Estimated by a model fitted to DFT

Formula	Space group	Case	Functional	Remark	Result
anatase titanium dioxide	-	diffusion of interstitial fluorine, singly negative	surrogate HSE06 hybrid DFT	-	migration barrier 0.53 eV
h-boron nitride	P6_3/mmc	C_B–F_N complex	ML-estimated HSE06 hybrid DFT	-	binding energy (positive if they attract) (Fermi level at the valence band's top) -2.45 eV
rutile GeO2	P42/mnm	Be on Ge's site next to O on Ge's site	ML-HSE06 hybrid DFT	-	binding energy (positive if they attract) (between neutral defects) 2.67 eV
monoclinic hafnium oxide	P2_1/c	Be_Hf–V_Hf complex	estimated HSE06 hybrid DFT	shallow levels aren't counted	transition level above valence band (-1/-2) 1.72 eV
HfZrO4	Pc	Ga on Zr's site next to Si on Hf's site, an ordered alloy	ML-predicted HSE06 hybrid DFT	-	binding energy (positive if they attract) (Fermi level at the conduction band's bottom) -0.33 eV
InP	F-43m	Zr migration by the interstitial mechanism, zinc-blende, charge +2	surrogate HSE06 hybrid DFT	-	migration barrier 1.56 eV
garnet YAG	-	diffusion of interstitial carbon, net charge 0	surrogate HSE06 hybrid DFT	-	migration barrier 1.51 eV
gallium arsenide (GaAs)	-	Cl_As–O_i complex	estimated HSE06 hybrid DFT	shallow levels aren't counted	transition level above valence band (+2/0) 0.92 eV
sinoite (disilicon dinitride oxide)	-	C_O–Mg_Si complex	ML-HSE06 hybrid DFT	shallow levels aren't counted	transition level below conduction band (-3/-4) 1.49 eV
CuAu-I ordered InGaAs2	P-4m2	Hf on In's site next to Si on In's site, an ordered alloy	surrogate HSE06 hybrid DFT	-	binding energy (positive if they attract) (between neutral defects) -0.29 eV
cubic scandium oxide	Ia-3	N_O–C_i complex	estimated HSE06 hybrid DFT	-	binding energy (positive if they attract) (N_O(-1) + C_i(0) → N_O–C_i(-1)) 0.98 eV
zincblende SiGe	-	P_Ge–Mn_i complex, ordered arrangement of the alloy atoms	surrogate HSE06 hybrid DFT	shallow levels aren't counted	transition level below conduction band (+2/+1) 0.69 eV
zircon (ZrSiO4)	-	B_Zr–Fe_Zr complex	surrogate HSE06 hybrid DFT	-	binding energy (positive if they attract) (B_Zr(0) + Fe_Zr(+1) → B_Zr–Fe_Zr(+1)) 0.58 eV
alpha-quartz silica	-	Al_Si–Ba_Si complex	estimated HSE06 hybrid DFT	shallow levels aren't counted	transition level above valence band (+1/0) 1.46 eV
monoclinic gallium oxide	-	Mn_Ga–N_i complex	estimated HSE06 hybrid DFT	shallow levels aren't counted	transition level above valence band (+3/+2) 0.76 eV
gallium nitride (GaN)	-	Y_Ga–Ga_i complex	ML-HSE06 hybrid DFT	-	binding energy (positive if they attract) (Y_Ga(0) + Ga_i(+3) → Y_Ga–Ga_i(+3)) 1 eV
diamond cubic Si	Fd-3m	Ga on Si's site next to interstitial Cl	ML-estimated HSE06 hybrid DFT	-	binding energy (positive if they attract) (Ga_Si(-1) + Cl_i(+1) → Ga_Si–Cl_i(0)) 0.76 eV
zinc-blende GaP	F-43m	Ga on P's site next to La on Ga's site	ML-predicted HSE06 hybrid DFT	shallow levels aren't counted	transition level above valence band (0/-1) 1.08 eV
bixbyite In2O3	Ia-3	Mo on In's site next to Y on In's site	ML-predicted HSE06 hybrid DFT	-	binding energy (positive if they attract) (Mo_In(+3) + Y_In(0) → Mo_In–Y_In(+3)) 0.11 eV
cassiterite (tin dioxide)	-	Mg_Sn–Ni_i complex	ML-estimated HSE06 hybrid DFT	shallow levels aren't counted	transition level above valence band (+2/+1) 0.34 eV
monoclinic zirconia	P2_1/c	Ge_Zr–W_Zr complex	surrogate HSE06 hybrid DFT	-	binding energy (positive if they attract) (Ge_Zr(0) + W_Zr(+2) → Ge_Zr–W_Zr(+2)) 0.47 eV
titanium nitride (TiN)	-	vacancy-mediated niobium diffusion on the nitrogen sublattice	ML-r2SCAN meta-GGA	-	migration barrier 3.79 eV
hexagonal La2O3	P-3m1	Ga on La's site next to P on O's site	estimated HSE06 hybrid DFT	-	binding energy (positive if they attract) (Fermi level at mid-gap) 1.41 eV
bulk 2H-tungsten diselenide	-	diffusion of interstitial calcium, doubly positive	surrogate r2SCAN meta-GGA	-	migration barrier 1.45 eV